amorphous Si65Nb18Ba17 oxide / ML-r2SCAN+rVV10 (remark: a learned potential made the glass) / density (d): 3.3 g/cm^3
a-HfSiZrOxNy (Hf:Si:Zr = 68:23:9, O:N = 50:50) / ML-r2SCAN+rVV10 (remark: a learned potential made the glass) / density (d): 8.2 g/cm^3
amorphous Ga23Ge10Se67 / ML-r2SCAN+rVV10 (remark: a learned potential made the glass) / density (d): 4.5 g/cm^3
amorphous Al49Si38B13 oxynitride with 41% N / ML-r2SCAN+rVV10 (remark: a learned potential made the glass) / density (d): 2.8 g/cm^3
a-SiLaBOxNy (Si:La:B = 64:21:15, O:N = 89:11) / ML-r2SCAN+rVV10 (remark: a learned potential made the glass) / density (d): 3.4 g/cm^3
amorphous Zr74N26 oxide / ML-r2SCAN+rVV10 (remark: a learned potential made the glass) / density (d): 5.2 g/cm^3
amorphous As31La20Te49 / ML-r2SCAN+rVV10 (remark: a learned potential made the glass) / density (d): 5.6 g/cm^3
amorphous La47Y29Ni24 oxide / ML-r2SCAN+rVV10 (remark: a learned potential made the glass) / density (d): 5.9 g/cm^3
amorphous Mo oxynitride with 17% N / ML-r2SCAN+rVV10 (remark: a learned potential made the glass) / density (d): 5.1 g/cm^3
amorphous W0.74Ti0.23Ta0.03 alloy / ML-r2SCAN (remark: a learned potential made the glass) / density (d): 15.4 g/cm^3
amorphous Ti0.41Ni0.38Si0.21 alloy / ML-r2SCAN (remark: a learned potential made the glass) / density (d): 5.9 g/cm^3
a-Sc0.95B0.05O1.5 / ML-r2SCAN+rVV10 (remark: a learned potential made the glass) / density (d): 3.8 g/cm^3
amorphous Nb42Au27P15Fe16 / ML-r2SCAN (remark: a learned potential made the glass) / density (d): 10.9 g/cm^3
a-Ta0.83Ge0.17O2.415 / ML-r2SCAN+rVV10 (remark: a learned potential made the glass) / density (d): 6.9 g/cm^3
a-Zn0.58Si0.23Bi0.19O1.325 / ML-r2SCAN+rVV10 (remark: a learned potential made the glass) / density (d): 5.7 g/cm^3
a-Sn0.74Ga0.14In0.09Ge0.03O1.885 / ML-r2SCAN+rVV10 (remark: a learned potential made the glass) / density (d): 6.4 g/cm^3
amorphous Co0.73Ni0.19Ta0.08 alloy / ML-r2SCAN (remark: a learned potential made the glass) / density (d): 10.0 g/cm^3
amorphous Hf62Al38 oxynitride with 49% N / ML-r2SCAN+rVV10 (remark: a learned potential made the glass) / density (d): 7.9 g/cm^3
a-Al0.71La0.25Ca0.04O1.48 / ML-r2SCAN+rVV10 (remark: a learned potential made the glass) / density (d): 4.1 g/cm^3
a-Hf0.57Ba0.43O1.57 / ML-r2SCAN+rVV10 (remark: a learned potential made the glass) / density (d): 7.2 g/cm^3
a-B0.93Al0.07O1.5 / ML-r2SCAN+rVV10 (remark: a learned potential made the glass) / density (d): 2.0 g/cm^3
a-Si0.29Te0.71 / ML-r2SCAN+rVV10 (remark: a learned potential made the glass) / density (d): 4.5 g/cm^3
a-Al0.6B0.35Ca0.05O1.475 / ML-r2SCAN+rVV10 (remark: a learned potential made the glass) / density (d): 2.7 g/cm^3
a-Zr0.45Al0.31Hf0.12Y0.12O1.785 / ML-r2SCAN+rVV10 (remark: a learned potential made the glass) / density (d): 5.4 g/cm^3
amorphous Mo0.74Zr0.14Nb0.12 alloy / ML-r2SCAN (remark: a learned potential made the glass) / density (d): 9.1 g/cm^3
a-Nb0.7La0.3O2.2 / ML-r2SCAN+rVV10 (remark: a learned potential made the glass) / density (d): 5.1 g/cm^3
amorphous La72Nb15Si13 / ML-r2SCAN (remark: a learned potential made the glass) / density (d): 6.2 g/cm^3
a-La0.87Ta0.06Ge0.04Si0.03O1.595 / ML-r2SCAN+rVV10 (remark: a learned potential made the glass) / density (d): 6.3 g/cm^3
amorphous As34Sn20Se36Te10 / ML-r2SCAN+rVV10 (remark: a learned potential made the glass) / density (d): 5.2 g/cm^3
a-SiTiOxNy (Si:Ti = 85:15, O:N = 50:50) / ML-r2SCAN+rVV10 (remark: a learned potential made the glass) / density (d): 2.9 g/cm^3
a-Ta0.87Te0.13O2.435 / ML-r2SCAN+rVV10 (remark: a learned potential made the glass) / density (d): 7.2 g/cm^3
a-In0.02Ge0.08Te0.24Se0.66 / ML-r2SCAN+rVV10 (remark: a learned potential made the glass) / density (d): 4.7 g/cm^3